* orthorhombic Co8Ge2B3 (Pmmn, #59): ML-r2SCAN absorption of a small sphere in water (400 to 700 nm) 15 μm²/μm³